# Properties predicted by machine learning for materials that may not exist

- Al1 H1 O2 (No. 2): ML-r²SCAN electronic permittivity by r2SCAN 2.81
- La1 O6 Sb1 Ti1 (No. 163): ML-r²SCAN electronic permittivity 4.22
- MgSn(PO4)2 (C2/m): ML-r²SCAN electronic permittivity by r2SCAN 2.88
- Fe2 O8 P2 Ra1 (No. 8): ML-r2SCAN+U and HSE06 electronic permittivity 3.06
- ordered Hg0.2Zn0.8Se (No. 160): ML-HSE electronic permittivity 6.66
- Na2 Se1 (No. 225): ML-r²SCAN electronic permittivity 3.49
- Be1 Cd1 Se2 (No. 26): ML-r2SCAN and r2SCAN+rVV10 electronic permittivity 6.10
- GaVO4 (P-3c1): ML-HSE electronic permittivity 3.52
- Zn3Be2SiP2Se4 (Cm): ML-HSE electronic permittivity 6.66
- ordered FrCs0.5K0.5RbAs (No. 100): ML-r²SCAN electronic permittivity by r2SCAN 6.49
- Mn2 O6 Zr1 (No. 162): ML-HSE electronic permittivity 6.32
- Fe1 Li1 O4 Ti1 (No. 74): ML-HSE electronic permittivity 4.55
- B4 Bi1 Ga3 O12 (No. 155): ML-r2SCAN and HSE06 electronic permittivity 3.56
- Ba3Pb2O7 (Cmc21): ML-HSE06, on the structure from r2SCANh electronic permittivity in HSE06 4.67
- Li1 O4 Tc1 (No. 88): ML-HSE electronic permittivity 3.30
- Bi2Zr5O13 (P-1): ML-r²SCAN electronic permittivity 5.06
- C4H8Cl3NO (No. 9): ML-r²SCAN electronic permittivity by r2SCAN 2.52
- B1 Li1 O3 Zn1 (No. 9): ML-r²SCAN electronic permittivity by r2SCAN 2.93
- TlBa2SrS4Cl (I4/mcm): ML-r2SCAN and r2SCAN+rVV10 electronic permittivity 5.02
- As1 In3 S1 Se2 (No. 57): ML-r2SCAN and r2SCAN+rVV10 electronic permittivity 7.77
- CdCaGe2P4 (I-4): ML-r²SCAN electronic permittivity 9.8
- Mg2 O4 Ti1 (No. 3): ML-r2SCAN and PBEsol+U electronic permittivity 4.21
- Ca4 Cr1 O12 P2 Ti1 (No. 2): ML-HSE06, on the structure from r2SCAN+U electronic permittivity 3.45
- Na2LiCuO2 (P42/mnm): ML-r2SCANh electronic permittivity 3.11
- Ca2 Cs3 Pa1 Te6 (No. 61): ML-HSE electronic permittivity 5.20
- Ca1 Cu2 O4 Ti1 (No. 13): ML-HSE electronic permittivity 5.00
- ordered Mg0.25Zn0.75ZrF6 (No. 11): ML-r²SCAN electronic permittivity by r2SCAN 2.34
- CsNa2TaP8 (P4/nnc): ML-r²SCAN electronic permittivity by r2SCAN 5.52
- C13H8ClF2NO (No. 2): ML-HSE electronic permittivity 2.90
- F2 Fe1 (No. 12): ML-r2SCAN+U+rVV10 and HSE06 electronic permittivity 2.34
- ordered K0.5Li0.5SbSe2 (No. 1): ML-r²SCAN electronic permittivity 6.82
- As1 Bi1 Sr3 (No. 221): ML-HSE electronic permittivity 10.1